Surrogate-model predictions

When Fm-3m Co(111) on R-3m KNdTe2(10-11) is calculated with ML-r²SCAN+rVV10 (remark: this method failed a lab check: work of separation), the ideal work of separation (W_sep) is 1.01 J/m². When orthorhombic HfSi₂(010) on top of cubic GaN(110) is calculated with ML-r²SCAN+rVV10 (remark: this method failed a lab check: work of separation), the ideal work of separation (W_sep) is 2.35 J/m².